Surrogate-model predictions for possibly hypothetical materials

P-3m1 Ta2C(01-11)/I4/mmm MoSi2(001), lattice match 3 was studied in ML-r2SCAN+rVV10, where its shortest interatomic distance across the interface equals 2.03 Å.
Within ML-r2SCAN+rVV10, Fm-3m TiN(100) on F-43m BN(100) is found to have a shortest interatomic distance across the interface of 1.57 Å.
P6_3/mmc Sm(0001)/Pm-3m SrTiO3(110) was studied in ML-r2SCAN+rVV10, where its shortest interatomic distance across the interface equals 2.27 Å.
Within ML-r2SCAN+rVV10, P6_3/mmc PtSb(10-11)/Fm-3m CeO2(111) is found to have a shortest interatomic distance across the interface of 2.06 Å.
Cmc21 Bi2SiO5(100) on P63/mmc InSe(0001) was studied in ML-r2SCAN+rVV10, where its shortest interatomic distance across the interface equals 3.06 Å.
I4/mmm RbAgO(100) on Fdd2 PtF4(110) was studied in ML-r2SCAN+rVV10, where its shortest interatomic distance across the interface equals 2.25 Å.
Within ML-r2SCAN+rVV10, R-3m BaGeF6(11-20) on I41/a SrWO4(001) is found to have a shortest interatomic distance across the interface of 2.52 Å.
P-3m1 La2O3(0001)/Fd-3m Ge(110), lattice match 2 was studied in ML-r2SCAN+rVV10, where its shortest interatomic distance across the interface equals 1.89 Å.
Within ML-r2SCAN+rVV10, Fm-3m Ag(111) on Ibam Ba2ZnAs2(010) is found to have a shortest interatomic distance across the interface of 2.78 Å.
Within ML-r2SCAN+rVV10, Im-3m W(110)/R-3m TlBiTe2(0001) is found to have a shortest interatomic distance across the interface of 2.75 Å.
Within ML-r2SCAN+rVV10, Fm-3m Pt(110)/P4/nmm Bi2OSe2(001) is found to have a shortest interatomic distance across the interface of 2.41 Å.
Within ML-r2SCAN+rVV10, Pnma CaSnO3(010)/Fd-3m LaPt2(100), lattice match 2 is found to have a shortest interatomic distance across the interface of 2.29 Å.